# Properties predicted by machine learning for materials that may not exist (not calculations)

crystal, space group, functional, imaginary dielectric function ε_2 (interband only) at 0.75 eV
orthorhombic LaW3Si2, "Imma, No. 74", ML-r2SCAN meta-GGA, 35
hexagonal Ti6Ca2S, "P-62m, No. 189", ML-r2SCAN meta-GGA, 41